Ga₂BeS₄ (space group I4̄2m), F substitutional on S (FS), growth conditions giving the lowest defect formation energy by ML-r2SCAN+rVV10 with HSE06 band edges (remark: further charges may be stable) → formation energy at the VBM for charge state 0 2.3 eV
ruthenium ditelluride (RuTe₂) (space group Pa3̄), Cl substitutional on Te (ClTe), growth conditions giving the lowest defect formation energy by ML-r2SCAN with HSE06 band edges (remark: further charges may be stable) → formation energy at the VBM for charge state 0 1.0 eV
SnAg₂BaSe₄ (space group I222), H interstitial (Hᵢ), growth conditions giving the lowest defect formation energy by ML-r2SCAN+rVV10 with HSE06 band edges (remark: further charges may be stable) → formation energy at the VBM for charge state 0 1.8 eV
InLiRb₂As₂ (space group Cmce), Tl substitutional on As (TlAs), growth conditions giving the lowest defect formation energy by ML-r2SCAN+rVV10 with HSE06 band edges (remark: further charges may be stable) → formation energy at the VBM for charge state 0 1.4 eV
Li4UO5 (space group I4/m), N on O's site, in the growth that favours it most by ML-r2SCAN with HSE06 band edges (remark: further charges may be stable) → formation energy at the VBM for charge state 0 3.4 eV
GaZnAgF₆ (space group P3̄1c), F monovacancy (VF), growth conditions giving the lowest defect formation energy by ML-r2SCAN with HSE06 band edges (remark: further charges may be stable) → formation energy at the VBM for charge state 0 2.7 eV
InCu₂CS₄ (space group Cc), C-on-In antisite defect (CIn), growth conditions giving the lowest defect formation energy by ML-r2SCAN with HSE06 band edges (remark: further charges may be stable) → formation energy at the VBM for charge state 0 2.4 eV
AgY₂NaS₄ (space group Imma), Sr substitutional on Ag (SrAg), growth conditions giving the lowest defect formation energy by ML-r2SCAN+rVV10 with HSE06 band edges (remark: further charges may be stable) → formation energy at the VBM for charge state 0 2.0 eV
ordered Ga₀.₇₅Al₀.₂₅N (space group P4̄3m), Ho substitutional on Ga (HoGa), growth conditions giving the lowest defect formation energy by ML-r2SCAN with HSE06 band edges (remark: further charges may be stable) → formation energy at the VBM for charge state 0 2.0 eV
MgTi₂O₁₀P₂ (space group P2₁/c), N substitutional on O (NO), growth conditions giving the lowest defect formation energy by ML-r2SCAN with HSE06 band edges (remark: further charges may be stable) → formation energy at the VBM for charge state 0 2.5 eV
SnCdCuAgSe₄ (space group I4̄), Sr substitutional on Ag (SrAg), growth conditions giving the lowest defect formation energy by ML-r2SCAN+rVV10 with HSE06 band edges (remark: further charges may be stable) → formation energy at the VBM for charge state 0 1.7 eV
ordered Zn₀.₅Cd₀.₅Te (space group Pmn2₁), Te self-interstitial (Teᵢ), growth conditions giving the lowest defect formation energy by ML-r2SCAN+rVV10 with HSE06 band edges (remark: further charges may be stable) → formation energy at the VBM for charge state 0 1.7 eV